Surrogate-model predictions

| compound | theory | remark | work of separation W$_{sep}$ [J m-2] |
|---|---|---|---|
| Imm2 Cu2GeTe3(010) on Pm-3m NbO(110) | surrogate r2SCAN+rVV10 | - | 2.1 |
| film of Cr$_5$B$_3$ (112) (I4/mcm) on TaIrTe$_4$ (001) (Pmn2$_1$) | surrogate r2SCAN+rVV10 | - | 2.07 |
| film of ZrTe$_3$ (10$\bar{1}$) (P2$_1$/m) on BaO$_2$ (001) (I4/mmm) | surrogate r2SCAN+rVV10 | this method failed a lab check: work of separation | 0.4 |
| Im-3m Fe(110) on R-3m AgInO2(01-12) | surrogate r2SCAN+rVV10 | this method failed a lab check: work of separation | 2.34 |
| film of TbTe (100) (Fm$\bar{3}$m) on Ca$_3$PN (100) (Pm$\bar{3}$m) | surrogate r2SCAN+rVV10 | this method failed a lab check: work of separation | 0.97 |
| film of YB$_4$ (110) (P4/mbm) on Cu$_3$Al (021) (Pmmn) | surrogate r2SCAN+rVV10 | - | 3.03 |
| film of V$_8$N (100) (P4$_2$/mnm) on YGe$_3$ (010) (Cmcm) | surrogate r2SCAN+rVV10 | - | 4.31 |
| Tl (0001)/ZrN (110) | surrogate r2SCAN+rVV10 | this method has passed no lab check, and failed one on pairs that react | 1.64 |